Machine-learning estimates, not calculations

## HfO2 (Pca21), Ti replacing a Hf atom paired with a Co interstitial
surrogate HSE06 results
binding energy of the +1 complex: 0.41 eV

## 4H-SiC (P63mc), Re atom occupying a C site next to Ta replacing a C atom
ML-estimated HSE06 results
binding energy, neutral complex from neutral partners: 1.17 eV

## wurtzite GaN, Si_Ga-Na_i complex
ML-estimated HSE06 results
binding energy for E_F pinned at the conduction band's bottom: -0.49 eV